All results below come from a machine-learned surrogate that estimates what the named method would give; none is a calculation or measurement. Some random noise has been added.

The relaxed film-substrate work of separation that estimated r2SCAN+rVV10 assigns to a layer of TiN(001) on a substrate of Zr-ended aluminium diboride-type ZrB2(0001) with 8.7e14 atoms/cm² of N sandwiched between them (remark: this method has passed no lab check, and failed one on pairs that react) is 1.4 J/m2.
In this work, the relaxed work of separation for Sn(100) on rock salt-type ZrN(110) with 9.6e14 atoms/cm² of C trapped beneath the film (remark: not checked against measurements) at the estimated r2SCAN level is 0.9 J/m2.
This section concerns the Os(0001)-on-TiSi2(010) (C54 structure) interface carrying 4.9e14 Cr atoms per square centimetre (remark: this method has passed no lab check, and failed one on pairs that react), whose interfacial work of separation (both surfaces relaxed, impurity retained by the one that binds it more strongly) in estimated r2SCAN+rVV10 is about 5.3 J/m2.
Evaluating the film-substrate work of separation (including relaxation, with the impurity remaining on the surface where it is more stable) for the Au(001)/HfGeO4(001) (scheelite structure) stack with 5.1 H atoms per square nanometre between the layers (remark: this method failed a lab check: a work of adhesion's change between two substrates) with estimated r2SCAN+rVV10 gives 0.3 J/m².
The estimated r2SCAN value of the separation energy per unit area (after relaxation, impurity kept on the side that minimizes the energy) for Au(111) on MgWO4(010) (wolframite structure) with an amount of H equivalent to 1/3 ML between them (remark: not checked against measurements) is about 0.10 J/m².
Here the work of separation (relaxed, with the impurity staying on whichever surface gives the lower energy) for the Ta(110)/Ti-ended 211 MAX-type Ti2AlN(0001) junction incorporating Cl at an areal density of 3.9 nm^-2 (remark: this method has passed no lab check, and failed one on pairs that react) is given by estimated r2SCAN+rVV10 as about 2.0 J/m2.
[estimated r2SCAN+rVV10] The relaxed interfacial work of separation for the Sr(001)/orthorhombic perovskite-type LaScO3(100) stack with F at a dose of 5.8e14 cm^-2 between the layers (remark: this method failed a lab check: a work of adhesion's change between two substrates) is about 1.1 J/m2.
Modelling a film of Re(0001) on Hf-ended orthorhombic perovskite-type SrHfO3(010) with 3.0 Al atoms per square nanometre at the interface (remark: this method failed a lab check: a work of adhesion's change between two substrates) with estimated r2SCAN+rVV10, one finds that the work of adhesion (energy per area to part the interface into relaxed surfaces, leaving the impurity where the energy is lower) is 1.9 J/m².
Estimated r2SCAN puts the relaxed work of separation for Au(001) on rock salt-type TaC(001) with O impurities at 3.8e14 cm⁻² between them (remark: not checked against measurements) at about 0.3 J/m².
Checked the estimated r2SCAN+rVV10 separation energy per unit area (after relaxation, impurity kept on the side that minimizes the energy) for the Mo(110)-on-polar orthorhombic hafnia-type ZrO2(210) interface carrying 6.9 O atoms per square nanometre (remark: this method failed a lab check: a work of adhesion's change between two substrates) and got 1.3 J/m2.
The estimated r2SCAN+rVV10 relaxed interfacial work of separation for an overlayer of Cd(0001) on β-gallia-type Al2O3(100) with S at 6.1 atoms per nm² at the buried interface (remark: this method failed a lab check: a work of adhesion's change between two substrates) is 0.52 J/m2.
Entry for Pd(001) on rhombohedral oxyfluoride-type YOF(0001) with H at a coverage of 1.07 ML where the two meet (remark: not checked against measurements): estimated r2SCAN relaxed separation work = 0.3 J/m².
The value we adopt for the estimated r2SCAN+rVV10 relaxed work of separation (impurity left on the energetically preferred surface) of the Bi(0001)/Sc-ended ScB2(0001) (aluminium diboride structure) stack with H impurities at 9.9e14 cm⁻² between the layers (remark: this method has passed no lab check, and failed one on pairs that react) is 0.7 J/m2.
